compound, space group, system, method, phonon thermal conductivity of the isotopically pure crystal [W/m·K]
Li4Y3BiSe8, R-3m, at 300 K, ML-r²SCAN, 1.33